Learned estimates of DFT results for real and hypothetical materials (not calculations).

ML-DFT (r2SCAN) run on monoclinic Sn₃NiCa₂ (No. 8) finished: 633 nm reflectance = 54.4 %
ML-DFT (r2SCAN) run on monoclinic Sr₂B₂Ga (No. 12) finished: 633 nm reflectance = 44.4 %
ML-DFT (r2SCAN) run on tetragonal Mg₄Au (No. 123) finished: 633 nm reflectance = 83.9 %
ML-DFT (r2SCAN) run on orthorhombic RhRuY₂Ge₂ (No. 26) finished: 633 nm reflectance = 47.4 %
ML-DFT (r2SCAN) run on tetragonal Cu₃S₂ (No. 113) finished: 633 nm reflectance = 14.0 %
ML-DFT (r2SCAN) run on Ta3VMn2 (P4/mmm) finished: 633 nm reflectance = 55.6 %
ML-DFT (r2SCAN) run on Pd2MnSb (Fm-3m) finished: 633 nm reflectance = 43.6 %
ML-DFT (r2SCAN) run on cubic Al₃PdSc (No. 221) finished: 633 nm reflectance = 53.5 %
ML-r2SCAN+rVV10 run on monoclinic Bi₂ScLa₁₀Sb₇ (No. 12) finished: 633 nm reflectance = 37.2 %
ML-DFT (r2SCAN) run on trigonal Pb₂HgLi (No. 164) finished: 633 nm reflectance = 76.7 %
ML-DFT (r2SCAN) run on cubic AlCoV₆ (No. 200) finished: 633 nm reflectance = 67.9 %
ML-DFT (r2SCAN) run on monoclinic AuSc₂La (No. 14) finished: 633 nm reflectance = 58.6 %